Machine-learning estimates, not calculations

4H-SiC, C interstitial immediately neighbouring one K atom in an interstitial position by ML-HSE06 → binding energy (positive if they attract) (C_i(0) + K_i(+1) → C_i–K_i(+1)) 0.65 eV